Estimated by a model fitted to DFT

P42/mnm SnO2(100) on Fm-3m Na2Se(111) by estimated r²SCAN+rVV10 → ideal work of separation (W$_{sep}$) 0.62 J m-2
V$_3$S(101) [I$\bar{4}$2m]/HfRu(110) [Pm$\bar{3}$m] by estimated r²SCAN+rVV10 → ideal work of separation (W$_{sep}$) 3.59 J m-2
P63/m Ti3Se4(10-10) on I4/mmm TiGa3(112) by estimated r²SCAN+rVV10 → ideal work of separation (W$_{sep}$) 1.54 J m-2
HoTl(100) [Pm$\bar{3}$m]/PtCoO$_2$(0001) [R$\bar{3}$m] by estimated r²SCAN+rVV10 → ideal work of separation (W$_{sep}$) 5.92 J m-2
P4/mbm Nb3Si2(100) on P63/mmc LaSeF(0001) by estimated r²SCAN+rVV10 (remark: this method failed a lab check: work of separation) → ideal work of separation (W$_{sep}$) 1.35 J m-2
HfIr$_3$(100) [Pm$\bar{3}$m]/CaSnO$_3$(10$\bar{1}$4) [R$\bar{3}$] by estimated r²SCAN+rVV10 (remark: this method failed a lab check: work of separation) → ideal work of separation (W$_{sep}$) 2.44 J m-2
Cu$_3$VSe$_4$(110) [P$\bar{4}$3m]/YScO$_3$(100) [Pnma] by estimated r²SCAN+rVV10 → ideal work of separation (W$_{sep}$) 1.07 J m-2
Co$_2$MnSi(110) [Fm$\bar{3}$m]/Pb$_2$O$_3$(100) [P2$_1$/c] by estimated r²SCAN+rVV10 (remark: this method failed a lab check: work of separation) → ideal work of separation (W$_{sep}$) 1.79 J m-2
ZnGa$_2$S$_4$(100) [I$\bar{4}$]/CaZnF$_4$(001) [I4$_1$/a] by estimated r²SCAN+rVV10 → ideal work of separation (W$_{sep}$) 0.38 J m-2
YZn(111) [Pm$\bar{3}$m]/SrTl(111) [Pm$\bar{3}$m] by estimated r²SCAN+rVV10 → ideal work of separation (W$_{sep}$) 1.76 J m-2
LuPd(100) [Pm$\bar{3}$m]/LaAlO$_3$(01$\bar{1}$2) [R$\bar{3}$c] by estimated r²SCAN+rVV10 (remark: this method failed a lab check: work of separation) → ideal work of separation (W$_{sep}$) 1.67 J m-2
TiAl$_3$(001) [I4/mmm]/RbNdO$_2$(10$\bar{1}$4) [R$\bar{3}$m] by estimated r²SCAN+rVV10 (remark: this method failed a lab check: work of separation) → ideal work of separation (W$_{sep}$) 1.28 J m-2